crystal & symmetry & case & functional & remark & result \\
\hline
tetragonal Ho$_{2}$WO$_{6}$ & #123 & - & ML-r2SCAN+U & without LO-TO splitting & highest phonon wavenumber at q = 0 (without LO–TO splitting) 894 cm⁻¹ \\
orthorhombic calcium zirconium selenide & #62 & - & ML-r2SCAN+rVV10 & - & E$_{f}$ -1.83 eV per atom \\
amorphous Si$_{0.79}$Zn$_{0.09}$Zr$_{0.06}$Hf$_{0.06}$O$_{0.995}$N$_{0.61}$ & - & - & ML-r2SCAN with HSE06's shift & a learned potential made the glass; this method failed a lab check & predicted E$_{Tauc}$ 4.14 eV \\
orthorhombic CaY$_{3}$Pt$_{4}$ & #28 & - & ML-DFT (r2SCAN) & - & predicted electronic band gap 0.00 eV \\
rhombohedral CeHf$_{3}$N$_{4}$ & #166 & - & ML-DFT (r2SCAN) & - & direction-averaged coefficient of linear thermal expansion (CLTE) at 300 K 6.6 ×10⁻⁶ K⁻¹ \\
amorphous 67ZrO$_{2}$·25TiO$_{2}$·8SiO$_{2}$ & - & - & ML-r2SCAN+rVV10 & a learned potential made the glass & formation energy E$_{f}$ -3.52 eV per atom \\
(010) monoclinic Ga$_{2}$Al$_{2}$Sb$_{3}$As surface & #5 & - & ML-DFT (r2SCAN) & - & surface energy σ 0.62 J/m² \\
AlIr–HfSiO$_{4}$ interface, interfacial oxygen 4.5 nm⁻² & - & - & ML-DFT (r2SCAN) & a learned potential made the glass; this method failed a lab check & metal gate effective work function 4.86 eV \\
amorphous 73P$_{2}$O$_{5}$·27Al$_{2}$O$_{3}$ & - & - & ML-r2SCAN with HSE06's shift & a learned potential made the glass; this method failed a lab check & predicted E$_{Tauc}$ 7.50 eV \\
NiAlON & P4/mmm & - & ML-DFT (r2SCAN) & without LO-TO splitting & highest phonon wavenumber at q = 0 (without LO–TO splitting) 685 cm⁻¹ \\
Fe4GeC3 & P63/mmc & - & ML-DFT (r2SCAN) & - & resistivity ρ at 300 K 58 uOhm cm \\
(110) tetragonal Hf$_{2}$FeB$_{2}$ surface & #127 & - & ML-DFT (r2SCAN) & - & surface energy σ 3.10 J/m² \\
NaZn2AlS4 & Pmn21 & - & ML-r2SCAN+rVV10 & - & G-modulus 22.4 GPa \\
tetragonal LaGa$_{3}$CuP & #105 & - & ML-DFT (r2SCAN) & - & predicted electronic band gap 0.00 eV \\
tetragonal Rb$_{3}$Li$_{3}$V$_{2}$Zn$_{3}$Se$_{16}$ & #119 & temperature: 300 & ML-r2SCAN+rVV10 & - & direction-averaged phonon thermal conductivity of the isotopically pure crystal at 300 K from the Boltzmann transport equation with r2SCAN 0.44 W/(m K) \\
amorphous SiO$_{2}$/HfO$_{2}$ with a mixed-oxide dipole layer (50% Pr, 50% P) & - & - & ML-DFT (r2SCAN) & a learned potential made the glass; this method failed a lab check; the HfO2 is largely crystalline & threshold voltage shift ΔV$_{th}$ -0.463 V \\
amorphous Si$_{66}$B$_{34}$ (ρ = 2.316 g/cm³) & - & - & ML-r2SCAN+rVV10 & a learned potential made the glass & Young's modulus E 136 GPa \\
cubic AlTi$_{3}$Mo$_{2}$N$_{3}$ & #204 & - & ML-DFT (r2SCAN) & - & E$_{f}$ -1.15 eV per atom \\
GaAs0.375Sb0.625/AlAs0.5625P0.4375 on GaAs(001) & - & - & ML-HSE06+SOC & this method failed a lab check & band offset CBM(AlAs$_{0.5625}$P$_{0.4375}$) − CBM(GaAs$_{0.375}$Sb$_{0.625}$) -0.32 eV \\
orthorhombic CsVO$_{2}$(TeO$_{4}$) & #57 & N dopant on an O site & an ML model of the study of a defect (r2SCAN, against HSE06's band edges) & further charges may be stable & mid-gap defect formation energy in the most favourable chemical-potential limit 4.52 eV \\
(100) monoclinic Sr$_{5}$SnV$_{12}$O$_{36}$ surface & #12 & - & ML-DFT (r2SCAN) & - & VBM depth below vacuum 6.03 eV \\
amorphous 61.4ZrO$_{2}$·28.6HfO$_{2}$·5.8Ta$_{2}$O$_{5}$·4.2TiO$_{2}$ & - & - & ML-DFT (r2SCAN) & a learned potential made the glass & total dielectric constant (electronic + ionic) 22.2 \\
bilayer ZrTiS4 & - & - & ML-r2SCAN+rVV10 & this method failed a lab check & energy per unit area required to separate the layers 0.296 J/m² \\
junction between β-(In$_{0.125}$Ga$_{0.875}$)$_{2}$O$_{3}$ and β-(Al$_{0.375}$Ga$_{0.625}$)$_{2}$O$_{3}$ (substrate: β-Al$_{0.5}$Ga$_{1.5}$O$_{3}$(−201)) & - & - & an ML model of a dielectric-dependent hybrid+SOC & this method failed a lab check & band offset CBM(β-Al$_{0.75}$Ga$_{1.25}$O$_{3}$) − CBM(β-In$_{0.25}$Ga$_{1.75}$O$_{3}$) 0.68 eV \\